These calculated values have been blurred a little, so none is exact

cubic BAs (F4̄3m), vacancy on the boron sublattice paired with an arsenic-on-boron antisite (VB–AsB) | approximate HSE06 hybrid DFT | E_bind for Fermi energy at the conduction band edge (> 0 is attractive) 1.87 eV
hexagonal La₂O₃ (P3̄m1), native oxygen interstitial (Oᵢ) | approximate HSE06 hybrid DFT (remark: the host may rearrange around O_i(+2)) | transition level (2+/0) below E_c 4.48 eV
HfZrO4 (Pc), Ta on Hf's site next to a vacancy of O, an ordered alloy | approximate HSE06 hybrid DFT (remark: some electrons of Ta_Hf(-3) may be the host's own) | E_bind for Ta_Hf[3−] + V_O[0] ⇌ (Ta_Hf–V_O)[3−] (> 0 is attractive) 1.02 eV
c-Si, iron interstitial paired with a substitutional zinc impurity (Feᵢ–Zn_Si) | approximate HSE06 hybrid DFT (remark: at or just beyond a band edge in HSE06) | donor level (+/0) above E_v -0.4 eV
monoclinic Ga₂O₃, silicon replacing gallium paired with carbon replacing oxygen (SiGa–CO) | approximate HSE06 hybrid DFT | E_bind for C_O[0] + Si_Ga[+] ⇌ (C_O–Si_Ga)[+] (> 0 is attractive) -0.19 eV
HfO2 (P21/c), S migration by the interstitial mechanism, monoclinic, charge -2 | approximate HSE06 hybrid DFT (remark: r2SCAN's barrier changed by +0.62 eV from the smaller supercell to the larger, so it may not be converged in the cell's size; The r2SCAN search in 240 sites also met a path whose top is at only about 1.2 eV) | migration barrier within the (1 0 0) plane 1.44 eV
beta-Si₃N₄ (P6₃/m), silicon-on-nitrogen antisite paired with aluminum replacing silicon (SiN–AlSi) | approximate HSE06 hybrid DFT | E_bind for Al_Si[−] + Si_N[−] ⇌ (Al_Si–Si_N)[2−] (> 0 is attractive) -0.8 eV
LiTaO3 (R3c), S migration by the interstitial mechanism, rhombohedral, charge -2 | approximate r2SCAN meta-GGA (remark: In r2SCAN a form with the displaced host atom further from the guest, or the host further rearranged, lies up to 0.3 eV below the lowest compact form; The lowest form's or the saddle's largest moves, in the smaller cell and then in HSE06, add up to over 0.8 Å, so HSE06's value is less sure) | E_m along [1 1̄ 1̄] 0.47 eV